Estimated by a model fitted to DFT

With ML-r²SCAN+rVV10, we obtain for β′-TaRu (110) deposited on chalcopyrite MgGeP2 (110) (remark: this method failed a lab check: work of separation) a work of separation W_sep of 3.1 J/m². With ML-r²SCAN+rVV10, we obtain for cubic YbHg (110) deposited on hexagonal HfB2 (10-11) a work of separation W_sep of 2.4 J/m². With ML-r²SCAN+rVV10, we obtain for Mo(110) on NaF(001) (rock salt structure) (remark: this method failed a lab check: a work of adhesion's change between two substrates) a work of separation W_sep of 0.4 J/m². Calculations on P4/mbm Mo3B2(110) on P-3m1 Ti2O(01-11) with ML-r²SCAN+rVV10 yield a work of separation W_sep of 4.5 J/m². Calculations on orthorhombic In4Se3 (010) deposited on zinc-blende BeTe (100) with ML-r²SCAN+rVV10 yield a work of separation W_sep of 0.4 J/m². Calculations on cubic HfRu (100) deposited on tetragonal V5Si3 (110) with ML-r²SCAN+rVV10 yield a work of separation W_sep of 5.6 J/m². Calculations on rhombohedral AlF3 (01-12) deposited on tetragonal CdZnTe2 (100) [zincblende (110)] with ML-r²SCAN+rVV10 yield a work of separation W_sep of 0.2 J/m². Calculations on a Sc (0001)/C (001) (diamond structure) stack with ML-r²SCAN+rVV10 (remark: this method failed its lab check) yield a work of separation W_sep of 4.8 J/m². Calculations on P6422 TaSi2(0001) on Pm-3m NdHg(111) with ML-r²SCAN+rVV10 yield a work of separation W_sep of 2.5 J/m². With ML-r²SCAN+rVV10, we obtain for Im-3m Ta(100) on Pmn21 Ag3PS4(100) (remark: this method failed a lab check: work of separation) a work of separation W_sep of 3.4 J/m². With ML-r²SCAN+rVV10, we obtain for hexagonal TiSe (10-10) deposited on tetragonal PtS (001) (remark: this method failed a lab check: work of separation) a work of separation W_sep of 1.9 J/m². Calculations on cubic ScNiSb (110) deposited on tetragonal Cu2ZnSiTe4 (110) with ML-r²SCAN+rVV10 yield a work of separation W_sep of 1.2 J/m². Calculations on AlB2-type YSi2 (10-10) deposited on cubic YP (100) with ML-r²SCAN+rVV10 yield a work of separation W_sep of 1 J/m². With ML-r²SCAN+rVV10, we obtain for a Li (110)/Nb2O5 (100) (B-type pentoxide structure) stack (remark: this method failed a lab check: a work of adhesion's change between two substrates) a work of separation W_sep of 2.3 J/m². With ML-r²SCAN+rVV10, we obtain for trigonal Sc2C (01-11) deposited on bcc Mo (111) a work of separation W_sep of 3.1 J/m². With ML-r²SCAN+rVV10, we obtain for perovskite GdScO3 (001) deposited on cubic BeS (110) a work of separation W_sep of 1.5 J/m².